ML-r²SCAN+U gives NaCdCoF6 (C2/c) a predicted hydrostatic deformation potential of the gap (dE_g/dlnV) of 0.5 eV.
ML-r²SCAN gives Hf2GaIn (No. 123) a position of the lowest plasmon resonance of 15 eV.
ML-r²SCAN+rVV10 shifted to the HSE06 gap gives C14H9PrN2O10 (P-1) a birefringence at 589 nm of 0.4.
ML-r²SCAN predicts that CaPt2Al4 (P42/mnm) has a D(EF) of 0.37 per eV per atom.
ML-r²SCAN+rVV10 predicts that the cubic K2SiF6 (111)/X1-La2SiO5 (100) interface has an interface dipole barrier of -0.3 eV.
ML-r²SCAN predicts that BaCaCuSiRu4Au4 (No. 1) has an ε2^inter(0.75 eV) of 36.
ML-r²SCAN+rVV10 and r²SCAN predicts that RbTlS5 (No. 8) has an ωLO,max of 494 1/cm.
ML-r²SCAN gives ScRhSi (P4/nmm) an ε2^inter(5 eV) of 8.0.
ML-r²SCAN predicts that VAs2O7 (No. 5) has a density ρ of 4.0 g/cm³.
ML-r²SCANh predicts that Zr11Si9RuN28 (No. 166) has a max. atomic moment of 0.9 μ_B.
ML-r²SCAN gives TiCoIr6 (No. 160) a maximum spin moment within an atomic sphere of 2.1 μ_B.
ML-r²SCAN gives Y4AgGa3 (No. 38) an ε2^inter(1.25 eV) of 26.
ML-r²SCAN gives a Sm2Si4CN6(3 0 2) slab (No. 14) an occupied surface-state energy relative to the VBM of 0.6 eV.
ML-r²SCAN shifted to the HSE06 gap + spin-orbit coupling gives Ba6Bi3As (No. 14) a double refraction at long wavelengths of 0.11.
ML-r²SCAN gives Tl4CdV5O15Cl (No. 75) a hydrostatic d coefficient magnitude of 21.4 pC/N.
ML-r²SCAN + spin-orbit coupling predicts that Ba3SiS5 (No. 62) has a spin splitting ΔEVB of 0.0 meV.